Properties predicted by machine learning for known or invented materials (not first-principles results)

According to ML-DFT (r2SCAN), Ca4PtPd5 [Cccm] has an unscreened plasma frequency of 3.25 eV. At the ML-DFT (r2SCAN) level, Zr54Os17 [Immm] shows an unscreened plasma frequency of 2.04 eV. At the ML-DFT (r2SCAN) level, Ba3Mg6Zn6Cu2Ni2 [P3m1] shows an unscreened plasma frequency of 3.76 eV. According to ML-DFT (r2SCAN), Ta4Cr8As3P3C6 [Cmc21] has an unscreened plasma frequency of 1.54 eV. At the ML-DFT (r2SCAN) level, Mn5P2 [P63cm] shows an unscreened plasma frequency of 1.39 eV. At the ML-r²SCAN, from the Fermi surface level, ThAl2FeReIr [P-1] shows an average plasma frequency of 2.21 eV. According to ML-DFT (r2SCAN), NbPd2Pt4 [C2/m] has an unscreened plasma frequency of 3.69 eV. At the ML-DFT (r2SCAN) level, Ag4Cu2Ga [Cmmm] shows an unscreened plasma frequency of 6.65 eV. According to ML-r²SCAN+rVV10, YScAsTe [R3m] has an unscreened plasma frequency of 3.49 eV. At the ML-r²SCAN+rVV10 level, Sr5Bi5As2 [C2/m] shows an unscreened plasma frequency of 2.54 eV. According to ML-DFT (r2SCAN), Co4NiCd5 [P4/mmm] has an unscreened plasma frequency of 4.86 eV. According to ML-DFT (r2SCAN), Ag6BSn [P-6m2] has an unscreened plasma frequency of 5.29 eV. At the ML-r²SCAN+rVV10 level, SrGaC [R-3m] shows an unscreened plasma frequency of 3.10 eV. At the ML-DFT (r2SCAN) level, CaY2Al4RhAu9 [C2/m] shows an unscreened plasma frequency of 4.17 eV. According to ML-DFT (r2SCAN), Mn5Al6Ir4Pt5 [I4/mmm] has an unscreened plasma frequency of 3.48 eV. According to ML-DFT (r2SCAN), MgNb6Te8 [P-3] has an unscreened plasma frequency of 1.72 eV. According to ML-DFT (r2SCAN), Pd14SnGa [P4/mmm] has an unscreened plasma frequency of 4.21 eV. According to ML-DFT (r2SCAN), La8Pt5Pd [P1] has an unscreened plasma frequency of 1.92 eV. At the ML-DFT (r2SCAN) level, La2Ni4SnAs3 [P-4m2] shows an unscreened plasma frequency of 3.67 eV. According to ML-DFT (r2SCAN), BaPt2In3 [Amm2] has an unscreened plasma frequency of 3.70 eV. According to ML-DFT (r2SCAN), CaLaMg6Sc8Cu8 [Immm] has a r2SCAN plasma frequency of 2.63 eV. At the ML-DFT (r2SCAN) level, KNb2CS2 [R-3m] shows an unscreened plasma frequency of 3.51 eV. At the ML-DFT (r2SCAN) level, Th3Pd2Cu [P21/m] shows an unscreened plasma frequency of 2.89 eV. At the ML-DFT (r2SCAN) level, Ir5SnB2 [I4/mcm] shows an unscreened plasma frequency of 3.18 eV.